Estimated by a model fitted to DFT

Formula & Theory & Remark & Work of separation [J/m²] \\
\hline
Ca$_{2}$PI (10$\bar{1}$4)/magnesium metagermanate (11$\bar{1}$) stack & estimated r²SCAN+rVV10 & - & 1 \\
Pd$_{4}$Se (100)/Bi$_{2}$GeO$_{5}$ (100) stack & estimated r²SCAN+rVV10 & this method failed a lab check: work of separation & 1.6 \\
copper (111)/sodium bromide (110) stack & estimated r²SCAN+rVV10 & this method failed a lab check: work of separation & 0.5 \\
TiW (100) [bcc (100)]/dysprosium (0001) stack & estimated r²SCAN+rVV10 & - & 3 \\
P4/nmm CaHI(001) on P-4m2 Ga2AsP(100) [zincblende (110)] & estimated r²SCAN+rVV10 & - & 0.2 \\
germanium (100)/Gd$_{3}$BiO$_{3}$ (20$\bar{1}$) stack & estimated r²SCAN+rVV10 & - & 2 \\
Pbcn Mo2C(101) on P3121 IrGe4(0001) & estimated r²SCAN+rVV10 & - & 3.4 \\
FeNi (101)/hexagonal zinc sulfide (0001)A stack & estimated r²SCAN+rVV10 & this method failed a lab check: work of separation & 1.5 \\
Pm-3m Sc3InN(110) on P63/mmc V2AlC(10-10) & estimated r²SCAN+rVV10 & - & 2.3 \\
PtCoO$_{2}$ (0001)/SrHg (110) stack & estimated r²SCAN+rVV10 & - & 3.9 \\
iridium monosilicide (011)/β-Co (111) stack & estimated r²SCAN+rVV10 & - & 3.6 \\
Sr$_{3}$SnO (100)/V$_{3}$Sb (111) stack & estimated r²SCAN+rVV10 & - & 1.9 \\
molybdenum monocarbide (11$\bar{2}$0)/TlAgTe (001) stack & estimated r²SCAN+rVV10 & this method failed a lab check: work of separation & 1.7 \\
A15 tungsten (110)/scandium dodecaboride (110) stack & estimated r²SCAN+rVV10 & - & 5.6 \\
Ru$_{2}$Si (010)/ThNiSn (110) stack & estimated r²SCAN+rVV10 & this method failed a lab check: work of separation & 3.2 \\
copper (111)/HoTl (110) stack & estimated r²SCAN+rVV10 & - & 2.6 \\
Sc(0001) on N-ended MoN(11−20) (δ-MoN structure) & estimated r²SCAN+rVV10 & this method has passed no lab check, and failed one on pairs that react & 5.6 \\
CaMg$_{2}$Bi$_{2}$ (0001)/trigonal silica (01$\bar{1}$1) stack & estimated r²SCAN+rVV10 & - & 1.6 \\
vanadium (110)/rock-salt niobium nitride (100) stack & estimated r²SCAN+rVV10 & - & 3.9 \\
P21/m ZrTe3(001) on Fm-3m Rb2O(110) & estimated r²SCAN+rVV10 & this method failed a lab check: work of separation & 0.6 \\
P63/mmc WB2(0001) on Fd-3m YNi2(111) & estimated r²SCAN+rVV10 & - & 4.6 \\
P63/mmc Ta4AlC3(0001) on F-43m CdTe(111)A & estimated r²SCAN+rVV10 & this method failed a lab check: work of separation & 2 \\
gold (111)/YGe$_{3}$ (021) stack & estimated r²SCAN+rVV10 & - & 2.1 \\
LaZn (100)/silicon (110) stack & estimated r²SCAN+rVV10 & this method failed a lab check: work of separation & 2.9 \\
thallium fluoride (100)/aluminum nitride (11$\bar{2}$0) stack & estimated r²SCAN+rVV10 & - & 0.6 \\
P4/nmm PbClF(001) on P21/c LaVO4(010) & estimated r²SCAN+rVV10 & - & 0.5 \\
Hf$_{5}$Te$_{4}$ (110)/titanium monoxide (001) stack & estimated r²SCAN+rVV10 & - & 1.6 \\
rhombohedral barium titanate (11$\bar{2}$0)/barium oxide (100) stack & estimated r²SCAN+rVV10 & - & 0.5 \\
divanadium carbide (010)/SrSn (010) stack & estimated r²SCAN+rVV10 & - & 2 \\
chromium (110)/hafnium silicate (100) & estimated r²SCAN+rVV10 & this method failed a lab check: a work of adhesion's change between two substrates & 1.3 \\
P63/mmc Be(0001) on P4/mbm Mo3B2(100) & estimated r²SCAN+rVV10 & - & 4 \\
Pt$_{2}$Ge (10$\bar{1}$0)/calcium oxide (100) stack & estimated r²SCAN+rVV10 & this method failed a lab check: work of separation & 1.1 \\